None of the values below was calculated or measured; each is a machine-learned estimate of what the named method would yield. Some random noise has been added.

In estimated HSE06, the binding energy for neutral defects (energy released on pairing) associated with vanadium at an interstitial site adjacent to F at an interstitial site in zinc-blende gallium(III) phosphide is 2.17 eV.
With estimated HSE06, the binding energy of the complex (neutral pair from neutral constituents, positive means attraction) for a Cu–Na defect pair (Cu_Sn–Na_i) in cassiterite (SnO2) is 2.72 eV.
The binding energy (positive if they attract) (between neutral defects) that estimated HSE06 assigns to a vacancy of Sn next to B on Sn's site in rutile SnO2 (P42/mnm) is 0.77 eV.
For the binding energy E_b (positive means attraction) for neutral defects for chlorine substituting for phosphorus adjacent to copper substituting for indium in ZB InP, the estimated HSE06 value is 1.8 eV.
If estimated HSE06 is used for the (S_C–Sb_C) defect complex in 4H-silicon carbide, the resulting binding energy Eb for neutral pair from neutral constituents (positive if bound) is about 0.5 eV.
Q: What is the estimated HSE06 binding energy (neutral pair from neutral constituents, energy cost of separating the pair) for a Si–Na defect pair (Si(Sb)–Na(i)) in zinc-blende GaSb (F-43m, #216)? A: 0.90 eV.
If you need the defect binding energy (pair and separate parts all uncharged, positive means bound) for the first-neighbour pair formed by one boron atom adsorbed on the sheet and the vanadium adatom in 1L MoSe2, estimated HSE06 gives about 2.1 eV.
Q: What is the estimated HSE06 pair binding strength (energy by which the neutral pair lies below its separate neutral constituents) for carbon occupying one Se site paired with an adsorbed gold atom at nearest-neighbour distance in 1L MoSe2? A: 1.9 eV.
For a complex of Cu replacing W and Se replacing S (Cu(W)–Se(S)) in 2H-tungsten disulfide, the estimated HSE06 binding energy (positive if they attract) (between neutral defects) is about -0.2 eV.
For reference, the estimated HSE06 pair binding energy (positive = bound) for neutral defects for substitutional vanadium on the Ga site paired with Co in an interstitial position in GaAs is about 1.45 eV.
As for a substitutional Ag impurity at the Ga site paired with a substitutional Ti impurity at the Ga site (AgGa–TiGa) in wurtzite GaN, the binding energy Eb (> 0 is attractive) for neutral pair from neutral constituents with estimated HSE06 comes out at about 3.0 eV.
Property: binding energy of the complex (energy released on pairing) for neutral pair from neutral constituents; system: the Cu<sub>i</sub>-Mo<sub>i</sub> complex in wurtzite ZnO; estimated HSE06 value: 1.00 eV.
Note on a Cl_O-Sᵢ pair in cuprite red copper oxide: pairing energy (energy released on pairing) for neutral defects with estimated HSE06 is 2.8 eV.
